I4/mmm Ba3In2O6(001) on F-43m GaAs(110) by ML-r²SCAN+rVV10 with HSE06 band edges → valence-band offset (Ba3In2O6 minus GaAs) -1.62 eV
KCdGeAs2 (P-1) by ML-DFT (r2SCAN) → ε_∞ (r2SCAN) 8.8
tetragonal Li2CN2(101)/rhombohedral RbPrSe2(0001) interface by ML-r²SCAN+rVV10 with HSE06 band edges (remark: 4f levels left out) → valence-band offset (Li2CN2 minus RbPrSe2) -2.80 eV
tetragonal TiAl(101)/hexagonal BaAgSb(0001) interface, fit 2 by ML-r²SCAN+rVV10 (remark: this method failed a lab check) → W_sep 0.61 J/m²
SrSn0.75Ge0.25O3/K0.5Ag0.5Ta0.75Sb0.25O3 heterostructure, strained to BaTiO3 (001) by an ML model of a dielectric-dependent hybrid + spin-orbit coupling (remark: this method failed a lab check) → conduction-band offset (K0.5Ag0.5Ta0.75Sb0.25O3 minus SrSn0.75Ge0.25O3) 0.24 eV
melt-quenched amorphous Se0.57Ge0.16Al0.15Te0.12 by ML-r²SCAN+rVV10 (remark: a learned potential made the glass) → elastic modulus 21.2 GPa
BL CuNiTe4 by ML-r²SCAN+rVV10 (remark: this method failed a lab check) → work of separation W_sep 0.573 J/m²
Y2Ir3Zn (R3) by ML-DFT (r2SCAN) → electrical resistivity at 300 K 85 μΩ·cm
YPd2In4 (P4/mmm) by ML-r²SCAN, from the Fermi surface → mean plasma frequency 5.08 eV
Na2AgZn2TaTe6 (P-1) by ML-hybrid DFT (HSE06) → estimated band gap 1.29 eV
melt-quenched amorphous Ta0.79Y0.14Al0.07O2.29 by ML-DFT (r2SCAN) (remark: a learned potential made the glass) → zero-frequency dielectric constant 17.6
Sr2Hf2Ta2NbAg3O16 (P1) by ML-hybrid DFT (HSE06) → estimated band gap 1.41 eV